Surrogate-model predictions

Q: What does ML-estimated HSE06 give for the scandium-aluminum pair (Sc_{Ga}–Al_{Zn}) in IGZO (InGaZnO4) in P2/m (an ordered alloy)?
A: The binding energy (energy cost of separating the pair) for neutral defects is 0.05 eV.